At the ML-DFT (r2SCAN) level, Mn5Be3S in P63/mcm shows an intraband plasma frequency of 2.52 eV.

At the ML-DFT (r2SCAN) level, MnV2Ga3Ni6 in Fm-3m shows an enthalpy of formation of -0.31 eV per atom.

According to ML-r2SCAN+rVV10 with HSE06 band edges, a LaGa2 (10-12) contact on Na3P (0001), fit 3 (remark: this method failed a lab check) has an E_c − E_F at the interface of -0.24 eV.

At the ML-r2SCAN+U level, breathing pyrochlore LiGaCr4O8 (remark: without LO-TO splitting) shows a highest phonon wavenumber at q = 0 (without LO–TO splitting) of 710 cm-1.

According to ML-r2SCAN, quasi-harmonic to first order, BiAsTe3 in #12 has a direction-averaged linear expansion coefficient α_L(300 K) computed with the r2SCAN functional of 18.3 ppm/°C.

At the ML-hybrid DFT (HSE06) level, Ge9H7NCl2O in #14 shows a predicted band gap of 2.05 eV.

According to an ML model of a dielectric-dependent hybrid + SOC, β-Al0.75Ga1.25O3/β-Al0.75In0.5Ga0.75O3 on β-AlIn0.25Ga0.75O3(010) (remark: this method failed a lab check) has a ΔE_v (first layer relative to the second layer) of -0.04 eV.

According to ML-hybrid DFT (HSE06), Sr2Ag4SnPbF16 in #121 has a predicted band gap of 1.57 eV.